melt-quenched amorphous Ge21Si21Se40Te18 by ML-r2SCAN+D3 (remark: a learned potential made the glass) => energy of formation per atom -0.2 eV per atom
amorphous Y50Si42Ti8 oxynitride with 25% N by ML-r²SCAN (remark: a learned potential made the glass) => energy of formation per atom -2.9 eV per atom